Surrogate-model predictions

When NbSe2(0001) on top of Ti5Si3(0001) is calculated with estimated r2SCAN+rVV10, the work per unit area to separate the interface into two free surfaces is 2.12 J/m².
When TbMg(110) on top of BiSe2(100) is calculated with estimated r2SCAN+rVV10 (remark: this method failed a lab check: work of separation), the work per unit area to separate the interface into two free surfaces is 2.43 J/m².
When PtSe2(0001) on top of Cu3PSe4(010) is calculated with estimated r2SCAN+rVV10 (remark: this method failed a lab check: work of separation), the work per unit area to separate the interface into two free surfaces is 0.41 J/m².
When TmAu(100) on top of YNi2(100) is calculated with estimated r2SCAN+rVV10, the work per unit area to separate the interface into two free surfaces is 3.21 J/m².